Estimates, from a fitted model

# ML-estimated modulus of compression [gigapascals]; ML-estimated atomic volume [Å³/atom]
potassium nickel oxide (K2Ni2O3): 46, 16.93
As2O8Sr3: 80, 13.89
I4/mcm PTe: 27, 26.2
I4/mmm GdC1.16B0.84: 110, 13.44
yttrium lanthanum nitride (Y0.98La0.02N) (Fm-3m): 170, 14.62
rubidium tantalum cobalt telluride (Rb2Ta2CoTe7): 19, 33.1
Sb4.008Ge2.1024Si0.8176: 40, 27.8
gallium tungsten nitride (GaW2N): 260, 12.88
ZrCoP: 190, 13.98
Al2.01SiO4.88F1.12H0.43: 160, 9.42
ZrSb0.7Al0.3: 110, 21.5
rubidium silicide (Rb4Si24): 80, 20.4
niobium vanadium selenide (Nb2VSe4): 90, 19.32
P63/mmc MnAuGe: 90, 16.81
Co3Dy4Ga2Ge3O18: 150, 11.77
zinc iron oxide (Zn3Fe2O6): 170, 10.70
iron sulfide (Fe2S3): 62, 15.86
Ag3K intermetallic: 39, 24.8
K2IrO3: 58, 16.15
AlPrSbV: 80, 22.0
AsClN: 17, 21.5
nickel titanium fluoride (NiTiF6): 20, 12.72
cesium calcium cobalt fluoride (CsCaCo2F7): 57, 14.97
C2/c Ti0.2CoGe1.8O5: 120, 11.72